At the ML-r2SCAN with HSE06's shift level, glassy In0.03Ge0.12Te0.85 (remark: a learned potential made the glass; this method failed a lab check) shows an estimated optical band gap E_g from the Tauc plot of 0.56 eV. According to an ML model of a dielectric-dependent hybrid + spin-orbit coupling, a LaGa0.25Sc0.75O3/YInO3 heterostructure on PbZrO3(001) (remark: this method failed a lab check) has an E_v(LaGa0.25Sc0.75O3) - E_v(YInO3) of -0.10 eV.